Neural-network predictions for real and hypothetical materials (not calculations)

ML-r2SCAN gives W-Pb-Ni metallic glass (9 at.% Pb and 7 at.% Ni, balance W) (remark: a learned potential made the glass) a density of 16.56 g/cm³.
ML-r2SCAN+rVV10 predicts that amorphous gallium germanium zinc oxide (Ga0.44Ge0.42Zn0.14O1.64) (remark: a learned potential made the glass) has a density of 4.81 g/cm³.
ML-r2SCAN+rVV10 predicts that amorphous titanium lanthanum bismuth lead oxide (Ti0.63La0.25Bi0.07Pb0.05O1.79) (remark: a learned potential made the glass) has a density of 5.35 g/cm³.
ML-r2SCAN predicts that amorphous Co83B15Nb2 (remark: a learned potential made the glass) has a density of 8.54 g/cm³.
ML-r2SCAN+rVV10 predicts that amorphous niobium tungsten oxide (Nb0.63W0.37O2.685) (remark: a learned potential made the glass) has a density of 4.40 g/cm³.
ML-r2SCAN predicts that Fe-Co-P-B metallic glass (22 at.% Co, 11 at.% P and 3 at.% B, balance Fe) (remark: a learned potential made the glass) has a density of 7.55 g/cm³.
ML-r2SCAN+rVV10 gives a-Te-Zn-Se (22 at.% Zn and 13 at.% Se, balance Te) (remark: a learned potential made the glass) a density of 5.44 g/cm³.
ML-r2SCAN+rVV10 predicts that amorphous boron titanium calcium oxide (B0.45Ti0.31Ca0.24O1.535) (remark: a learned potential made the glass) has a density of 2.95 g/cm³.
ML-r2SCAN predicts that Ca-Ti-Cu metallic glass (20 at.% Ti and 18 at.% Cu, balance Ca) (remark: a learned potential made the glass) has a density of 2.38 g/cm³.
ML-r2SCAN+rVV10 gives melt-quenched amorphous (Al2O3)0.307(HfO2)0.353(TiO2)0.183(SiO2)0.157 (remark: a learned potential made the glass) a density of 5.15 g/cm³.
ML-r2SCAN+rVV10 gives amorphous silicon lanthanum tantalum oxide (Si0.75La0.2Ta0.05O1.925) (remark: a learned potential made the glass) a density of 3.46 g/cm³.
ML-r2SCAN+rVV10 predicts that amorphous tungsten aluminum germanium oxide (W0.49Al0.43Ge0.08O2.275) (remark: a learned potential made the glass) has a density of 4.75 g/cm³.
ML-r2SCAN gives Co-Fe-Ta-Hf metallic glass (23 at.% Fe, 22 at.% Ta and 7 at.% Hf, balance Co) (remark: a learned potential made the glass) a density of 11.75 g/cm³.
ML-r2SCAN+rVV10 gives amorphous Ti47Al29Ir24 oxide (remark: a learned potential made the glass) a density of 5.02 g/cm³.
ML-r2SCAN+rVV10 predicts that amorphous Ge37Sb11Sn52 (remark: a learned potential made the glass) has a density of 6.02 g/cm³.
ML-r2SCAN predicts that a-Co-B-Sb (46 at.% B and 7 at.% Sb, balance Co) (remark: a learned potential made the glass) has a density of 7.30 g/cm³.
ML-r2SCAN+rVV10 predicts that amorphous silicon barium aluminum tungsten oxide (Si0.62Ba0.17Al0.14W0.07O1.83) (remark: a learned potential made the glass) has a density of 3.32 g/cm³.
ML-r2SCAN predicts that Co-Zr-Ta metallic glass (30 at.% Zr and 15 at.% Ta, balance Co) (remark: a learned potential made the glass) has a density of 9.52 g/cm³.
ML-r2SCAN+rVV10 gives amorphous As57Ge16S27 (remark: a learned potential made the glass) a density of 4.07 g/cm³.
ML-r2SCAN+rVV10 gives amorphous In89Mg11 oxide (remark: a learned potential made the glass) a density of 6.60 g/cm³.
ML-r2SCAN+rVV10 predicts that amorphous aluminum tin hafnium oxide (Al0.64Sn0.19Hf0.17O1.68) (remark: a learned potential made the glass) has a density of 5.31 g/cm³.
ML-r2SCAN+rVV10 gives a-Sb-As-S (41 at.% As and 5 at.% S, balance Sb) (remark: a learned potential made the glass) a density of 5.71 g/cm³.
ML-r2SCAN predicts that Fe-P-Hf metallic glass (17 at.% P and 6 at.% Hf, balance Fe) (remark: a learned potential made the glass) has a density of 7.89 g/cm³.
ML-r2SCAN+rVV10 gives amorphous Ge19Ga13S14Sn54 (remark: a learned potential made the glass) a density of 5.52 g/cm³.
ML-r2SCAN+rVV10 predicts that a-Si-Zn-O (cation ratio Si:Zn = 81:19) (remark: a learned potential made the glass) has a density of 2.58 g/cm³.
ML-r2SCAN+rVV10 predicts that amorphous zinc silicon gallium oxide (Zn0.61Si0.27Ga0.12O1.33) (remark: a learned potential made the glass) has a density of 4.43 g/cm³.
ML-r2SCAN+rVV10 predicts that a-Si28.5Zr4.3Ca3.3O53.7N10.2 (remark: a learned potential made the glass) has a density of 2.82 g/cm³.
ML-r2SCAN+rVV10 gives amorphous silicon aluminum boron yttrium oxide (Si0.36Al0.29B0.29Y0.06O1.68) (remark: a learned potential made the glass) a density of 2.52 g/cm³.
ML-r2SCAN+rVV10 predicts that a-Hf14.5Zr13.4Si9.3O39.6N23.2 (remark: a learned potential made the glass) has a density of 6.69 g/cm³.
ML-r2SCAN+rVV10 predicts that a-In-Ga-Si-Hf-O (cation ratio In:Ga:Si:Hf = 81:9:7:3) (remark: a learned potential made the glass) has a density of 6.57 g/cm³.
ML-r2SCAN+rVV10 predicts that amorphous zirconium niobium yttrium aluminum oxide (Zr0.47Nb0.27Y0.15Al0.11O2.005) (remark: a learned potential made the glass) has a density of 5.09 g/cm³.
ML-r2SCAN+rVV10 predicts that amorphous aluminum boron phosphorus oxide (Al0.53B0.32P0.15O1.65) (remark: a learned potential made the glass) has a density of 2.55 g/cm³.